- tetragonal Au12Ca4In10Ir12Zn (P4/mmm, #123): ML-r2SCAN cohesive energy with spin-orbit coupling 4.21 eV/atom
- La8Sb2Te (C2/m): ML-r2SCAN permittivity at 633 nm (ε2) 15.8
- orthorhombic Ir5Ti (Pmmn, #59): ML-r2SCAN elastic constant (C66) 182.8 GPa
- tetragonal C8K6Ni (I4/mmm, #139): ML-r2SCAN total infrared intensity 2121 km/mol